Values estimated by a neural network for real and hypothetical materials (not simulated directly)

We ran ML-r2SCAN meta-GGA on ZnMgBaS₃ in No. 36 and found that its electronic dielectric constant is 5.0.

When the Ba₂As₂P₄O₁₁(010) surface in No. 1 is calculated with ML-r2SCAN meta-GGA, the valence band maximum below the vacuum level is 6.4 eV.

When the Tb₁₆LiP₁₅(310) surface in No. 229 is calculated with ML-r2SCAN meta-GGA, the surface energy σ is 1.0 J m⁻².

We ran ML-r2SCAN+rVV10 with HSE06 band edges on antimonene monolayer/W (110) (remark: this method failed a lab check) and found that its Schottky barrier Φn is 0.9 eV.

When the WTl₂NaF₆(201̄) surface in No. 12 (from the bulk band edges) is calculated with ML-HSE06 hybrid DFT, the valence band maximum below the vacuum level is 4.4 eV.

We ran ML-HSE06 hybrid DFT on a (021)-oriented surface of hashemite (CrBaO₄) (from the bulk band edges) and found that its valence band maximum below the vacuum level is 8.5 eV.

When SnBi₃Rb₃S₈ in No. 166 is calculated with ML-HSE06 hybrid DFT, the predicted Eg is 2.0 eV.

When amorphous zirconium silicon tantalum oxide (Zr₀.₃₈Si₀.₃₃Ta₀.₂₉O₂.₁₄₅) is calculated with ML-r2SCAN meta-GGA (remark: a learned potential made the glass), the zero-frequency dielectric constant is 13.

When the SrZrO₃/Ca₀.₅Ba₀.₅TiO₃ heterojunction (substrate: LaLuO₃(001)) is calculated with an ML model of a dielectric-dependent hybrid+SOC (remark: this method failed a lab check), the valence band lineup (first layer measured from the second layer) is -0.9 eV.

We ran ML-HSE06+SOC on the GaSb₀.₁₂₅P₀.₈₇₅/Ga₀.₉₃₇₅Al₀.₀₆₂₅P heterojunction (substrate: GaAs₀.₈₇₅P₀.₁₂₅(001)) (remark: this method failed a lab check) and found that its conduction band lineup (second layer measured from the first layer) is -0.1 eV.

We ran ML-r2SCAN+rVV10 on amorphous Te-Se-As (17 at.% Se and 5 at.% As, balance Te) (remark: a learned potential made the glass) and found that its gravimetric density is 5.5 g/cc.

When Rh(111) on MoN-ended MoN(11−20) (δ-MoN structure) is calculated with ML-r2SCAN+rVV10 (remark: this method failed a lab check), the W_sep is 4.1 J m⁻².

When the IrTe₂/InGaAs₂ (001) interface is calculated with ML-r2SCAN meta-GGA, the interfacial energy is 0.7 J m⁻².

When MoP₂WO₁₁ in No. 1 is calculated with ML-r2SCAN+U, the G-modulus is 41 GPa.

We ran ML-HSE06 hybrid DFT on amorphous germanium tantalum aluminum oxide (Ge₀.₄Ta₀.₃₅Al₀.₂₅O₂.₀₅) (remark: a learned potential made the glass) and found that its predicted electronic band gap taking tail states into account is 4.8 eV.

When TiZr6In5 in P2/m is calculated with ML-r2SCAN meta-GGA, the plasma frequency is 2.4 eV.